Approximate values from a learned model for known or invented materials (not first-principles results).

| formula | method | remark | formation energy per atom (E_form) [eV atom⁻¹] |
|---|---|---|---|
| non-crystalline SrO-doped SiO2 (4 mol% SrO) | ML-r²SCAN+rVV10 | a learned potential made the glass | -2.99 |
| non-crystalline C68Si18H9W5 (ρ = 2.744 g/cm³) | ML-r²SCAN+rVV10 | a learned potential made the glass | 0.44 |
| amorphous Fe69B29C2 | ML-r2SCAN | a learned potential made the glass | 0.00 |
| non-crystalline HfO2-TiO2 (33 mol% TiO2, balance HfO2) | ML-r²SCAN+rVV10 | a learned potential made the glass | -3.60 |
| amorphous Ge12Sb14Te74 | ML-r²SCAN+rVV10 | a learned potential made the glass | 0.06 |
| a-Ni46Mo26Si19B9 | ML-r2SCAN | a learned potential made the glass | -0.17 |
| non-crystalline Ag0.2Te0.8 | ML-r²SCAN+rVV10 | a learned potential made the glass | 0.08 |
| non-crystalline SiO2-TeO2-ZrO2 (38 mol% TeO2 and 12 mol% ZrO2, balance SiO2) | ML-r²SCAN+rVV10 | a learned potential made the glass | -2.30 |
| non-crystalline ZnO-Al2O3-Ta2O5 (23.7 mol% Al2O3 and 7.9 mol% Ta2O5, balance ZnO) | ML-r²SCAN+rVV10 | a learned potential made the glass | -2.46 |
| a-Fe70B13Co9P8 | ML-r2SCAN | a learned potential made the glass | -0.03 |
| a-Co69B19Ti12 | ML-r2SCAN | a learned potential made the glass | -0.07 |
| amorphous Sn39Si31Ge20S10 oxide | ML-r²SCAN+rVV10 | a learned potential made the glass | -2.08 |
| non-crystalline ZrO2-Y2O3-Nb2O5 (21.7 mol% Y2O3 and 5.7 mol% Nb2O5, balance ZrO2) | ML-r²SCAN+rVV10 | a learned potential made the glass | -3.67 |
| a-Fe43Co34B19Sc4 | ML-r2SCAN | a learned potential made the glass | -0.01 |
| amorphous Ge41Ga10Se49 | ML-r²SCAN+rVV10 | a learned potential made the glass | -0.21 |
| non-crystalline ZnO/Ta2O5-doped La2O3 (13.1 mol% ZnO and 6.5 mol% Ta2O5) | ML-r²SCAN+rVV10 | a learned potential made the glass | -3.54 |
| a-Nb85C15 (ρ = 2.257 g/cm³) | ML-r²SCAN+rVV10 | a learned potential made the glass | 0.11 |
| non-crystalline Ta2O5-ZrO2-HfO2 (35 mol% ZrO2 and 19 mol% HfO2, balance Ta2O5) | ML-r²SCAN+rVV10 | a learned potential made the glass | -3.25 |
| amorphous Ge41As18Sb6Se35 | ML-r²SCAN+rVV10 | a learned potential made the glass | -0.04 |
| non-crystalline Te29As26Ge24Se21 | ML-r²SCAN+rVV10 | a learned potential made the glass | 0.01 |
| amorphous Co61Y26Na13 | ML-r2SCAN | a learned potential made the glass | 0.11 |
| non-crystalline SiO2-B2O3-Al2O3 (17.8 mol% B2O3 and 9.6 mol% Al2O3, balance SiO2) | ML-r²SCAN+rVV10 | a learned potential made the glass | -2.87 |
| non-crystalline B62Pt21Y17 | ML-r2SCAN | a learned potential made the glass | -0.47 |
| amorphous Y58Ge23Si19 oxide | ML-r²SCAN+rVV10 | a learned potential made the glass | -3.21 |